rhombohedral Nd2Zn15Ge2 (space group R-3m) / ML-r²SCAN (remark: 4f levels left out) / estimated bandgap energy 0.00 eV
rhombohedral PbSnF6 (space group R-3), Sn_{Pb} defect, in the growth that favours it most / ML-r2SCAN with HSE06 band edges (remark: further charges may be stable) / formation energy ΔEf with the Fermi level at the center of the bandgap 0.62 eV